These notes report only estimates from a machine-learned model of what the named methods would give, not calculations or measurements. Some random noise has been added.

Question: For Na_In-Nb_i in indium phosphide (InP), what is the E_bind (energy cost of separating the pair) for neutral defects in ML-hybrid DFT (HSE06)? Answer: 2.6 eV.
ML-hybrid DFT (HSE06) predicts the binding energy E_b (energy cost of separating the pair) for neutral defects for Ba on Ga's site next to La on Ga's site in zinc-blende GaAs (F-43m) to be about 0.8 eV.
The E_bind (positive if bound) for neutral defects that ML-hybrid DFT (HSE06) assigns to Ga on Ca's site next to interstitial Ru in CaF2 (Fm-3m) is 2.9 eV.
Entry for the Te-on-Se substitution and one O atom adsorbed on the sheet on neighbouring sites in single-layer WSe2 (remark: all defects neutral): ML-hybrid DFT (HSE06) binding energy = 0.3 eV.
Here the binding energy (energy released on pairing) for neutral defects for a silver–zinc defect pair (AgHf–ZnHf) in Hf1 O4 Si1 (No. 141) is given by ML-hybrid DFT (HSE06) as about 0.2 eV.
The predicted binding energy (positive if they attract) (between neutral defects) for a complex of a Ni interstitial defect and a vanadium interstitial defect in GaP (gallium phosphide), using ML-hybrid DFT (HSE06), is 0.7 eV.
Within the ML-hybrid DFT (HSE06) approximation, the binding energy (positive if they attract) (between neutral defects) for the Bi_S-Cd_Zn associate in zinc-blende ZnS takes the value 0.3 eV.
The ML-hybrid DFT (HSE06) number for the binding energy of the complex for neutral pair from neutral constituents (positive means attraction) of a Sᵢ-Ga(Si) pair in 4H-silicon carbide (P6₃mc, no. 186) is about 0.9 eV.
For a defect pair of a Si substitutional on O and a Ru substitutional on Ti in anatase (TiO2), the ML-hybrid DFT (HSE06) binding energy Eb (neutral defects, positive = bound) is 2.0 eV.
The short answer is that the ML-hybrid DFT (HSE06) complex binding energy (neutral defects, positive if bound) for the complex formed by a cadmium substitutional on gallium and a fluorine interstitial in beta-gallia is 1.2 eV.
Using ML-hybrid DFT (HSE06), we find that the defect-defect binding energy for single-layer MoSe2 containing the W adatom and substitutional Ti on the Mo site as nearest neighbours (remark: all defects neutral) is 1.13 eV.
Entry for the ($\mathrm{Hf_{W}}$ + $\mathrm{O_{S}}$) complex in 2H-WS$_2$ (P6$_3$/mmc, hexagonal): ML-hybrid DFT (HSE06) binding energy (positive if they attract) (between neutral defects) = 0.7 eV.
For the pair binding energy (positive means attraction) for neutral defects of Hf on La's site next to Ru on La's site in rhombohedral LaAlO3 (R-3c), ML-hybrid DFT (HSE06) yields about 1.1 eV.
The ML-hybrid DFT (HSE06) functional places the pair binding energy for neutral defects (positive means attraction) for the Ag–Ta complex (Ag_Sc–Ta_i) in cubic scandium oxide (#206) at 7.3 eV.
Next is Bi on O's site next to Ru on Ti's site in rutile TiO2 (P42/mnm), where ML-hybrid DFT (HSE06) puts the E_bind (> 0 is attractive) for neutral defects at 1.92 eV.
Q: What is the ML-hybrid DFT (HSE06) binding energy (positive if they attract) (between neutral defects) for the Ru–Cd complex (Ru_i–Cd_In) in bixbyite In2O3 (Ia-3)? A: 3.11 eV.
At the ML-hybrid DFT (HSE06) level, the pairing energy (energy released on pairing) for neutral defects for a defect pair of hydrogen at an interstitial site and a native oxygen interstitial in wurtzite beryllium oxide (P6₃mc, #186) is 3.5 eV.
Entry for interstitial H next to interstitial N in HfO2 (Pca21): ML-hybrid DFT (HSE06) complex binding energy for neutral pair from neutral constituents (> 0 is attractive) = 4.3 eV.
